Machine-learning estimates, not calculations

h-boron nitride (P6_3/mmc), Re–Al complex (ReB–AlB) / surrogate HSE06 hybrid DFT (remark: shallow levels aren't counted) / transition level above valence band (0/-1): 4.46 eV
aluminum nitride, Fe diffusing interstitially, q=+3 / ML-predicted HSE06 hybrid DFT / migration barrier: 2.05 eV
Si2N2O (Cmc21), Cl on O's site next to Ta on Si's site / estimated HSE06 hybrid DFT / binding energy (positive if they attract) (Fermi level at mid-gap): -0.25 eV
β-gallium(III) oxide (C2/m), Mg–La complex (MgGa–LaGa) / ML-HSE06 hybrid DFT / binding energy (positive if they attract) (La_Ga(+1) + Mg_Ga(0) → La_Ga–Mg_Ga(+1)): 0.46 eV
zinc-blende InP (F-43m), Hf on In's site next to Sn on In's site / estimated HSE06 hybrid DFT / binding energy (positive if they attract) (between neutral defects): -0.29 eV
bixbyite yttria (Ia-3), vacancy-mediated B diffusion on the Y sublattice, q=-3 / ML-estimated r2SCAN meta-GGA / migration barrier: 2.23 eV
HfSiO4 (I41/amd), K on Si's site next to interstitial C / ML-predicted HSE06 hybrid DFT / binding energy (positive if they attract) (K_Si(-2) + C_i(+1) → K_Si–C_i(-1)): 3.89 eV
InGaZnO4 (P2/m), Be on In's site next to Zn on Ga's site, an ordered alloy / ML-predicted HSE06 hybrid DFT (remark: shallow levels aren't counted) / transition level below conduction band (+1/0): 2.62 eV
2H-tungsten diselenide, Ta–Sn complex (TaW–SnW) / surrogate HSE06 hybrid DFT / binding energy (positive if they attract) (Sn_W(0) + Ta_W(-1) → Sn_W–Ta_W(-1)): -0.09 eV
rhombohedral LAO, Sr–In complex (SrLa–InLa) / surrogate HSE06 hybrid DFT (remark: shallow levels aren't counted) / transition level above valence band (0/-1): 0.39 eV
monoclinic zirconium dioxide (P2_1/c), Si–C complex (SiZr–CZr) / ML-estimated HSE06 hybrid DFT / binding energy (positive if they attract) (between neutral defects): 1.09 eV
rutile (titanium dioxide), N–Ca complex (NO–CaTi) / surrogate HSE06 hybrid DFT (remark: shallow levels aren't counted) / transition level above valence band (+2/-3): 1.75 eV
aluminum arsenide, O–Cl complex (O_i–Cl_i) / ML-HSE06 hybrid DFT / binding energy (positive if they attract) (Cl_i(+1) + O_i(0) → Cl_i–O_i(+1)): 0.52 eV
bulk 2H-molybdenum disulphide (P6_3/mmc), H diffusing interstitially, q=+1 / estimated r2SCAN meta-GGA / migration barrier: 0.55 eV
diamond cubic Si (Fd-3m), Ti on Si's site next to interstitial Si / ML-HSE06 hybrid DFT (remark: shallow levels aren't counted) / transition level above valence band (0/-1): 1.13 eV
4H-silicon carbide, pair made of a vanadium interstitial defect and Pd at the Si position / surrogate HSE06 hybrid DFT (remark: shallow levels aren't counted) / transition level above valence band (+2/+1): 0.48 eV